Surrogate-model predictions

Crystal; Space group; Case; Theory; Remark; Result
zinc-blende GaAs; -; Al occupying one Ga site adjacent to I at a site normally held by As; ML-predicted HSE06; shallow levels aren't counted; location of ε(+2/0) above the valence band edge 1.2 eV
monoclinic HfO2; -; complex of potassium substituting for hafnium and tin replacing a hafnium atom; surrogate HSE06; shallow levels aren't counted; E(0/-1) − E_VBM 1.07 eV
beta-Ga2O3; C2/m; Zn on the Ga sublattice paired with a single Ge atom replacing Ga at nearest-neighbour distance; surrogate HSE06; -; reaction energy gain for Ge_Ga(+1) + Zn_Ga(-1) → Ge_Ga–Zn_Ga(0) 0.52 eV
W; Im-3m; vacancy-mediated B diffusion, bcc, on W's site, paired with a vacancy of W; ML-predicted r2SCAN; -; energy barrier for diffusion (excluding formation) 1.85 eV